Estimated by a model fitted to DFT

Crystal	Method	Remark	Result
SrMoO4(101) [I4_1/a] covered by BeO(10-10) [P6_3mc]	ML-predicted r2SCAN+rVV10	-	ideal work of separation (W_sep) 0.69 J/m2
CaZn2P2(0001) [P-3m1] covered by Mg3Sb2(10-11) [P-3m1]	ML-predicted r2SCAN+rVV10	-	ideal work of separation (W_sep) 0.65 J/m2
CaPtF6(01-12) [R-3] covered by BiNbO4(010) [Pnna]	ML-predicted r2SCAN+rVV10	-	ideal work of separation (W_sep) 0.28 J/m2
CaCO3(0001) [R-3c] covered by NiSi2(111) [Fm-3m]	ML-predicted r2SCAN+rVV10	this method failed a lab check: work of separation	ideal work of separation (W_sep) 0.63 J/m2
Os(0001) on MgO(001) (rock salt structure)	ML-predicted r2SCAN+rVV10	this method failed a lab check: a work of adhesion's change between two substrates	separation work 0.99 J/m2
P6/mmm LaZn5(0001) on I4/mcm TiSb2(112)	ML-predicted r2SCAN+rVV10	-	ideal work of separation (W_sep) 2.07 J/m2
P-3m1 Sb2Te(0001) on Cmc21 K2Se3(110)	ML-predicted r2SCAN+rVV10	this method failed a lab check: work of separation	ideal work of separation (W_sep) 0.26 J/m2
CsS(011) [Immm] covered by Ni3Sn4(100) [C2/m]	ML-predicted r2SCAN+rVV10	this method failed a lab check: work of separation	ideal work of separation (W_sep) 1.03 J/m2
MoP(10-11) [P-6m2] covered by Nb3Au(100) [Pm-3n]	ML-predicted r2SCAN+rVV10	-	ideal work of separation (W_sep) 3.81 J/m2
Pm-3m PdCu3(100) on Pnma Ni2Si(100)	ML-predicted r2SCAN+rVV10	-	ideal work of separation (W_sep) 3.74 J/m2
Pnnm CrB4(101) on I4/mmm Sr3Ti2O7(001)	ML-predicted r2SCAN+rVV10	this method failed a lab check: work of separation	ideal work of separation (W_sep) 0.96 J/m2
AlInAs2(112) [P-4m2] [zincblende (110)] covered by Cu3TaTe4(110) [P-43m]	ML-predicted r2SCAN+rVV10	-	ideal work of separation (W_sep) 0.7 J/m2
Cd(0001) on LaAlO3(11−20) (rhombohedral perovskite structure)	ML-predicted r2SCAN+rVV10	this method failed a lab check: a work of adhesion's change between two substrates	separation work 0.58 J/m2
Pt2Si3(0001) [P6_3/mmc] covered by Rh2P(111) [Fm-3m]	ML-predicted r2SCAN+rVV10	-	ideal work of separation (W_sep) 3.57 J/m2
I4/mcm Ta2B(101) on P-6m2 NbN(10-10)	ML-predicted r2SCAN+rVV10	-	ideal work of separation (W_sep) 3.97 J/m2
ErMg(100) [Pm-3m] covered by Pd3S(001) [Cmcm]	ML-predicted r2SCAN+rVV10	-	ideal work of separation (W_sep) 4.36 J/m2